Estimates, from a fitted model

# ML-estimated Debye characteristic temperature [K]; ML-estimated volume per atom [Å³]; ML-estimated linear thermal expansion coefficient [10⁻⁶/K]; ML-estimated formation enthalpy [eV/atom]; ML-estimated highest phonon frequency [cm^-1]
NaInAs4W2O14 290 14.8 15.9 -1.77 982
NaTi2S (sodium titanium sulfide) 410 17.7 15.4 -0.92 385
InAu2 160 18.6 20.7 -0.16 152
Mo4Ir2O (molybdenum iridium oxide) 350 13.9 7.5 -0.42 430
AsNa 240 24 30.5 -0.40 251
EuBa3As3 (europium barium arsenide) 180 34 16.1 -1.36 179
LaBeGe4Si2 330 19.2 12.0 -0.29 470
RbTmAs2 200 29 19.5 -0.98 247
ErCu0.97Au0.03As2 240 18.3 14.1 -0.85 220
Ba-Co compound BaCo2 170 21 14.9 0.14 240
S0.04Nb3.96SiNi 410 15.9 8.1 -0.41 398
CdGdAgTe3 (cadmium gadolinium silver telluride) 160 30 12.4 -0.84 160
LuCu9Se2 (lutetium copper selenide) 270 14.4 15.5 -0.29 245
Hf2Co 210 18.0 10.8 -0.35 203
KAgTe 170 30 27.5 -0.70 144
Ca-Al-Pt compound CaAl2Pt2 250 18.4 11.8 -1.00 333